Within ML-r2SCAN+U, MgCo2BWO8 in P1 (calculated at 300 K) is found to have an isotopically pure lattice thermal conductivity of 5 W/(m K).
Ba3Y4O9 in R3 (calculated at 300 K) was studied in ML-r²SCAN, where its isotopically pure lattice thermal conductivity equals 1.4 W/(m K).
Ba2Y2Si4Ag4O15 in I4/mmm (calculated at 300 K) was studied in ML-r²SCAN, where its isotopically pure lattice thermal conductivity equals 1.4 W/(m K).
Hf3O5(O2) in P21/m was studied in ML-r²SCAN, where its mean lattice thermal conductivity with one isotope of each element at 300 K by the Boltzmann equation in r2SCAN equals 7 W/(m K).